Machine-learned estimates follow: all values approximate what the named method would give, and none is a calculation or measurement. Some random noise has been added.

ML-r²SCAN+rVV10 | CoAl(110) on ε-TaN-structured TaN(11-20) with 1.0e15 C atoms per square centimetre where the two meet (remark: this method has passed no lab check, and failed one on pairs that react) | work of separation (relaxed separated slabs minus the joined interface, per unit area, with the impurity on its preferred side) | 1.40 J/m^2
Evaluating the binding energy Eb (neutral defects, isolated defects minus complex) for N(Si)-Au(Ge) in zinc-blende SiGe (ordered alloy structure) with ML-HSE gives 1.26 eV.
When a film of Ni(001) on baddeleyite-structured HfO2(001) with 9.5e14 Mg atoms per square centimetre at the interface (remark: not checked against measurements) is treated with ML-r²SCAN, the relaxed interfacial work of separation is 1.2 J/m^2.
Within ML-r²SCAN, the relaxed separation energy per unit area for the Zr(0001)/Sc2O3(110) interface with Si at 8.1 atoms per nm² (remark: not checked against measurements) comes to 1.14 J/m^2.
Q: What is the ML-r²SCAN impurity-modified work of separation for the interface between TiN(001) and Ta-terminated Ta2AlC(0001) containing 1.3e15 atoms/cm² of O (remark: not checked against measurements)? A: about 0.66 J/m^2.
In the ML-r²SCAN description of Nb at an interstitial site at the interface of Si(111) with an overlayer of Mg (remark: an idealized interface), the best-site segregation energy is about -1.1 eV.
For As on Se's site next to interstitial W in 2H-WSe2 (P63/mmc), we find the ML-HSE binding energy (positive if they attract) (between neutral defects) to be about 1.1 eV.
